| crystal | space group | theory | remark | result |
|---|---|---|---|---|
| Cu₃Au(111) in contact with zinc metatitanate (0001) | - | ML-r²SCAN+rVV10 with HSE06 band edges | - | electron barrier 2.17 eV |
| amorphous Al₂₈.₈Sc₁₁.₈O₅₆.₄N₃ | - | ML-r²SCAN+rVV10 | a learned potential made the glass | density 3.33 g/cm³ |
| orthorhombic CrBa₂O₄ | Pnma | ML-hybrid DFT (HSE06) | - | electronic permittivity 3.77 |
| amorphous germanium-arsenic-selenium-sulfur (24 at.% Ge, 32 at.% As, 20 at.% Se and 24 at.% S) | - | ML-r²SCAN with HSE06's shift | a learned potential made the glass; this method failed a lab check | estimated Tauc gap 1.34 eV |
| orthorhombic SnGa₂O₄ | Ama2 | ML-DFT (r2SCAN) | - | static dielectric constant 14.8 |
| Cu(111) on Si-ended Mo3Si(110) (A15 structure) | - | ML-r²SCAN+rVV10 | this method failed a lab check | work of separation 3.19 J/m² |
| monoclinic Zn₈HfSi₃Se₁₀S₈ | P2₁ | ML-r²SCAN+rVV10 | - | formation energy -0.79 eV per atom |
| CuZn(110) in contact with N-terminated ditantalum nitride (−12−11) | - | ML-r²SCAN+rVV10 | this method failed a lab check | work of separation 2.65 J/m² |
| platinum(110)/iridium oxide (110) interface | - | ML-r²SCAN+rVV10 | this method failed a lab check | work of separation 2.45 J/m² |
| amorphous Sc₁₄.₈Hf₁₂.₅Sr₇.₈Al₃.₉O₆₀.₉ | - | ML-r²SCAN+rVV10 | a learned potential made the glass | density 5.79 g/cm³ |
| amorphous Bi₁₈.₁Te₁₂.₈Ta₄.₆O₆₄.₄ | - | ML-r²SCAN+rVV10 | a learned potential made the glass | formation energy -1.55 eV/atom |
| KBH4 | P42/nmc | ML-DFT (r2SCAN) | without LO-TO splitting | highest zone-center phonon frequency 2500 cm⁻¹ |